Crystal, Space group, System, Theory, Lattice thermal conductivity κl in the absence of isotopic disorder [W/m·K]
Mg15Sb4As6O40, "I-4, tetragonal", at 300 K, ML-r²SCAN, 7